Approximate values from a learned model for known or invented materials

ErSc<sub>8</sub>U<sub>3</sub>Ge<sub>8</sub> (space group P4/nmm) by ML-r2SCAN -> elastic constant (C11) 164 GPa
CaBe(CO<sub>3</sub>)<sub>2</sub> (space group R-3) by ML-r2SCAN -> elastic constant (C11) 212 GPa
Cu6Ag4Ge2W3 (space group Pmm2) by ML-r2SCAN -> elastic constant (C11) 251 GPa
Y<sub>3</sub>ScIn<sub>4</sub>Te<sub>12</sub> (space group R3m) by ML-r²SCAN+rVV10 -> elastic constant (C11) 56 GPa
Hf<sub>3</sub>ZrPd<sub>2</sub> (space group Cmmm) by ML-r2SCAN -> elastic constant (C11) 201 GPa
Zn<sub>3</sub>V<sub>4</sub>(PO<sub>4</sub>)<sub>6</sub> (space group P-1) by ML-r²SCAN+U -> elastic constant (C11) 239 GPa
TiTeS (space group Pmma) by ML-r²SCAN+rVV10 -> elastic constant (C11) 98 GPa
Ni<sub>5</sub>Bi<sub>3</sub> (space group P6<sub>3</sub>/mcm) by ML-r2SCAN -> elastic constant (C11) 156 GPa
ZrSn<sub>4</sub>Ru (space group Pmma) by ML-r2SCAN -> elastic constant (C11) 161 GPa
Ti<sub>4</sub>Mo<sub>3</sub>Cu (space group Pmmm) by ML-r2SCAN -> elastic constant (C11) 246 GPa
Ca8Sn2Ge (space group C2/m) by ML-r2SCAN -> elastic constant (C11) 53 GPa
Y2AlSc (space group P4mm) by ML-r2SCAN -> elastic constant (C11) 89 GPa
Sc<sub>3</sub>Ni<sub>2</sub>Zn (space group Cmmm) by ML-r2SCAN -> elastic constant (C11) 166 GPa
Sc<sub>7</sub>Cr<sub>7</sub>FeSi<sub>7</sub>Ge (space group C2/c) by ML-r2SCAN -> elastic constant (C11) 212 GPa
Ba<sub>4</sub>Sr<sub>2</sub>CoAg<sub>2</sub> (space group P2/m) by ML-r2SCAN -> elastic constant (C11) 23 GPa
Sc<sub>4</sub>AsPCa<sub>2</sub> (space group P2/m) by ML-r2SCAN -> elastic constant (C11) 97 GPa